Estimated by a model fitted to DFT

Calculations on P63/mmc WSe2(0001) on 4H SiC(10-10) with estimated r2SCAN+rVV10 yield a W_sep of 0.51 J/m^2.
With estimated r2SCAN+rVV10, we obtain for tetragonal BaO2 (001)/PbFCl-type CaHBr (001) a W_sep of 0.37 J/m^2.
Calculations on tetragonal WSi2 (101)/orthorhombic BaCO3 (001) with estimated r2SCAN+rVV10 (remark: this method failed a lab check: work of separation) yield a W_sep of 0.38 J/m^2.
Calculations on hexagonal Zr5Si3 (10-10)/rhombohedral Ti2O3 (01-12) with estimated r2SCAN+rVV10 yield a W_sep of 2.66 J/m^2.
Calculations on fcc Ag (100)/cubic ScAuSn (100) with estimated r2SCAN+rVV10 (remark: this method failed a lab check: work of separation) yield a W_sep of 1.92 J/m^2.
Calculations on the interface between Be (0001) and BaWO4 (101) with estimated r2SCAN+rVV10 (remark: this method failed a lab check: a work of adhesion's change between two substrates) yield a W_sep of 0.44 J/m^2.
With estimated r2SCAN+rVV10, we obtain for Fm-3m YH2(111) on P63mc AlN(0001)B (remark: this method failed a lab check: work of separation) a W_sep of 2.15 J/m^2.
Calculations on orthorhombic NiSi (001)/orthorhombic Cu3Sn (100) with estimated r2SCAN+rVV10 yield a W_sep of 2.37 J/m^2.
Calculations on cubic TiW (111) [bcc (111)]/fcc Au (100) with estimated r2SCAN+rVV10 yield a W_sep of 3.92 J/m^2.
With estimated r2SCAN+rVV10, we obtain for hexagonal MoN (10-10)/chalcopyrite MgGeAs2 (100) (remark: this method failed a lab check: work of separation) a W_sep of 2.03 J/m^2.
With estimated r2SCAN+rVV10, we obtain for cubic ScPt (110)/cubic BeS (110) (remark: this method failed a lab check: work of separation) a W_sep of 1.45 J/m^2.
Calculations on I4/mcm Nb5Ge3(101) on Pm-3m ThRh3(111) with estimated r2SCAN+rVV10 yield a W_sep of 3.94 J/m^2.
With estimated r2SCAN+rVV10, we obtain for cubic RhSi (100)/fcc Ag (111) a W_sep of 2.09 J/m^2.
With estimated r2SCAN+rVV10, we obtain for the interface between Ca (111) and CeO2 (111) (remark: this method failed a lab check: a work of adhesion's change between two substrates) a W_sep of 2.59 J/m^2.
With estimated r2SCAN+rVV10, we obtain for trigonal CaCd2P2 (0001)/cubic MnO (100) a W_sep of 0.83 J/m^2.
With estimated r2SCAN+rVV10, we obtain for rhombohedral NaTlO2 (10-14)/orthorhombic CaBr2 (010) a W_sep of 0.35 J/m^2.
With estimated r2SCAN+rVV10, we obtain for monoclinic Ni3Sn4 (001)/orthorhombic ZnSb (010) (remark: this method failed a lab check: work of separation) a W_sep of 1.22 J/m^2.
Calculations on cubic InP (100)/rhombohedral LiRhO2 (10-14) with estimated r2SCAN+rVV10 yield a W_sep of 1.5 J/m^2.
Calculations on the interface between Mg (0001) and LaPO4 (001) with estimated r2SCAN+rVV10 (remark: this method failed a lab check: a work of adhesion's change between two substrates) yield a W_sep of 0.65 J/m^2.
Calculations on Fm-3m Na2Te(110) on Fm-3m Cs2SnCl6(110) with estimated r2SCAN+rVV10 yield a W_sep of 0.24 J/m^2.
Calculations on hexagonal ScB2 (11-20)/η′-Cu6Sn5 (001) with estimated r2SCAN+rVV10 yield a W_sep of 3.06 J/m^2.
Calculations on rhombohedral CsICl2 (12-32)/cubic SrF2 (110) with estimated r2SCAN+rVV10 yield a W_sep of 0.23 J/m^2.
Calculations on P4132 Mo3Al2C(110) on P4/mmm TiAl(101) with estimated r2SCAN+rVV10 yield a W_sep of 3.7 J/m^2.
Calculations on the interface between Hf (0001) and WO3 (010) with estimated r2SCAN+rVV10 (remark: this method failed a lab check: a work of adhesion's change between two substrates) yield a W_sep of 3.65 J/m^2.
Calculations on bcc W (110)/cubic GaSb (100) with estimated r2SCAN+rVV10 (remark: this method failed a lab check: work of separation) yield a W_sep of 2.73 J/m^2.
With estimated r2SCAN+rVV10, we obtain for cubic MgSe (100)/tetragonal ZnGeP2 (100) a W_sep of 0.7 J/m^2.
Calculations on Pm-3m TmAu(100) on R-3m Ti5Al2C3(0001) with estimated r2SCAN+rVV10 yield a W_sep of 3.61 J/m^2.
Calculations on hexagonal NiAs (10-10)/orthorhombic Pd3S (001) with estimated r2SCAN+rVV10 yield a W_sep of 2.19 J/m^2.
Calculations on the interface between In (101) and MgF2 (100) with estimated r2SCAN+rVV10 (remark: this method failed a lab check: a work of adhesion's change between two substrates) yield a W_sep of 0.26 J/m^2.
Calculations on Pm-3m PaIr3(100) on P4/nmm NdOBr(001) with estimated r2SCAN+rVV10 (remark: this method failed a lab check: work of separation) yield a W_sep of 0.81 J/m^2.
Calculations on cubic BaNbO3 (100)/hexagonal WSe2 (0001) with estimated r2SCAN+rVV10 (remark: this method failed a lab check: work of separation) yield a W_sep of 1.05 J/m^2.
With estimated r2SCAN+rVV10, we obtain for I4/m Ti5Se4(110) on P6/mmm SrPd5(10-10) a W_sep of 2.33 J/m^2.